Estimates, from a fitted model

Columns: ML-estimated fundamental gap [electron volts]; ML-estimated total thermal conductivity [W/m·K]; ML-estimated volume per atom [Å³]
MgCd₂As₂ = 0.64 1.74 22.7
Cs₁.₉Rb₀.₁ZrI₆ = 2.27 0.433 43.9
Na3In0.3Sc0.7Se3 = 2.36 1.08 25.3
Sm(AlS₂)₃ = 2.73 1.30 20.9
ScV₂AsO₈ = 2.68 3.62 12.31
B0.37O0.63 = 5.68 11.0 9.38
Ho₂Se₃ = 2.01 1.98 27.1
SmCd₃P₃ = 0.89 2.74 23.3
Ba₂CdS₅ = 2.57 1.10 26.8
Li₂Tb₂GeS₆ = 2.97 1.25 20.7
Mg₀.₀₅Ba₀.₉₅Sn₂S₃ = 1.77 0.66 26.9
Eu₀.₂₅Sr₀.₇₅B₄ = 0.95 14.0 11.42
KCdAs = 0.43 2.52 27.7
EuHgSnSe₄ = 1.79 0.65 28.7
Pb₂MgSO₆ = 3.94 1.47 14.05
tetragonal MgAgP [P4/nmm, #129] = 0.85 2.01 17.94